# A fitted model's guesses for possibly hypothetical materials (not first-principles results)

Compound & Symmetry & Method & Remark & Result \\
\hline
TaIn4Ir5 & P4/mmm, tetragonal & ML-r2SCAN & - & G 74 GPa \\
film of W2C (101) on Na2Se (111) & - & ML-r²SCAN+rVV10 & this method failed a lab check & work of separation 1.12 J/m2 \\
Ti4Cs18O17 & P-1, triclinic & ML-HSE06 & - & high-frequency dielectric constant ε∞ 3.00 \\
V23C6 (111) surface & Fm-3m, cubic & ML-r2SCAN & - & γ_surf 2.77 J/m2 \\